# ML estimates for materials that may not exist (not first-principles results)

[ML-DFT (r2SCAN)] Y4AgRh3 in Pmmm: mean imaginary part of the interband dielectric function from 800 to 2500 nm = 28.5